Estimates from a network trained on simulations for possibly hypothetical materials (not simulated directly)

ML-r2SCAN gives ZnCuSn2F12 in I-4, tetragonal (T = 300 K) an isotopically pure lattice thermal conductivity of 1.8 W/m·K. ML-r²SCAN+rVV10 predicts that AlPSe4 in P-42c, tetragonal (T = 300 K) has an isotopically pure lattice thermal conductivity of 2.1 W/m·K.